Within ML-r²SCAN, KRuInH6 (space group P312) is found to have a bulk elastic modulus of 33.4 GPa.